Machine-learning estimates, not calculations

ML-HSE06 predicts that the niobium–indium complex (Nb_Hf–In_Hf) in monoclinic hafnium oxide in P2_1/c, monoclinic has a pair binding energy (positive = bound) for neutral defects of 3.52 eV.
estimated r2SCAN predicts that V_La-mediated Cu_La diffusion in lanthanum oxide in P-3m1, trigonal (hexagonal, net charge -5) has a migration barrier of 1.29 eV.